Properties predicted by machine learning for known or invented materials

Calculations on a dilute Al impurity in Au with ML-r²SCAN yield a solution energy referenced to the solute's elemental chemical potential of -0.82 eV.
With ML-r²SCAN, we obtain for a dilute Sn impurity in Hf (space group No. 194) a solution energy referenced to the solute's elemental chemical potential of -0.83 eV.